a-Ge₀.₂₆As₀.₂₁Sb₀.₂₃Se₀.₃ | ML-r2SCAN+D3 (remark: a learned potential made the glass) | ΔE_f: -0.02 eV atom⁻¹
BaLaSbO₅ (P2₁/c, #14) | ML-HSE06 | predicted band-gap energy: 4.50 eV